Machine-learning estimates, not calculations

surrogate DFT-HSE06 gives a Fe–Li defect pair (Fe_Hf–Liᵢ) in polar orthorhombic hafnium dioxide (Pca2₁) (remark: shallow levels aren't counted) a transition level ε(2+/+) measured from the VBM of 0.63 eV.